ML-r2SCAN meta-GGA predicts that the Os–Ta antisite pair in HfTaOs$_2$ in Fm$\bar{3}$m (charge: 0) has an energy cost of swapping two nearby atoms of 1.5 eV.